# Predictions of a model fitted to DFT for possibly hypothetical materials

[ML-r²SCAN+rVV10] P63/mmc C(0001) on Pnma SnSe(100) (remark: this method failed a lab check): work of separation = 0.3 J/m²
[ML-r²SCAN+rVV10] Ca₃PN(110) with a cubic ZnS(110) overlayer (remark: this method failed a lab check): work of separation = 1.0 J/m²
[ML-r²SCAN+rVV10] HoRh(110) with a hexagonal Si₃N₄(101̄0) overlayer (remark: this method failed a lab check): work of separation = 3.1 J/m²
[ML-r²SCAN+rVV10] CaO(100) with an YPt₃(100) overlayer (remark: this method failed a lab check): work of separation = 1.3 J/m²
[ML-r²SCAN+rVV10] MnBi(101̄0) with a HoAuSn(110) overlayer (remark: this method failed a lab check): work of separation = 1.6 J/m²
[ML-r²SCAN+rVV10] cubic GaN(110) with a cubic C(110) overlayer (remark: this method failed a lab check): work of separation = 2.9 J/m²
[ML-r²SCAN+rVV10] WSe₂(0001) with an In₂S₃(001) overlayer (remark: this method failed a lab check): work of separation = 0.3 J/m²
[ML-r²SCAN+rVV10] SrTiO₃(110) with a LiF(100) overlayer, coincidence cell 2 (remark: this method failed a lab check): work of separation = 0.5 J/m²